Zr3GeO8 (space group I-42m) / ML-r2SCAN meta-GGA / high-frequency relative permittivity: 4.79
SiBrF3 (space group Cmc2_1) / ML-r2SCAN meta-GGA / electronic part of the relative permittivity at the r²SCAN level: 2.06
EuB5O7F3 (space group Cmc2_1) / ML-r2SCAN meta-GGA / high-frequency relative permittivity: 2.53
RbBaAsS4 (space group P21/m) / ML-r2SCAN meta-GGA / electronic part of the relative permittivity at the r²SCAN level: 4.01